Estimates, from a fitted model

Ga(ClO3)3 / ML-estimated highest zone-centre phonon frequency / 1200 cm⁻¹
RuCdF₆ / ML-estimated second-order elastic constant C44 / 23 GPa
Na₃WCl₀.₂₅Br₀.₇₅O₄ / ML-estimated band gap / 4.33 eV
ZrSeO (P2₁3) / ML-estimated melting temperature T_m / 2068 kelvins
C₂Ho₂O₇ / ML-estimated Young's modulus / 142 GPa
Na₂In₂Sn₀.₉₂Ge₀.₀₈S₆ / ML-estimated band gap / 2.67 eV
Pb₃ZnNb₂O₉ / ML-estimated high-frequency dielectric constant / 5.9
Pd2.456Au0.704Sn0.588Ge0.252 [Pm-3m] / ML-estimated lattice constant a / 3.94 Å
ZnV₂K₂O₇ / ML-estimated band gap / 2.90 eV
Cu2BO3F [R-3c] / ML-estimated lattice constant a / 8.6 Å
Ba2P / ML-estimated mean atomic volume / 36.3 Å³
BaLi₀.₀₈Na₀.₉₂SbS₃ / ML-estimated band gap / 2.41 eV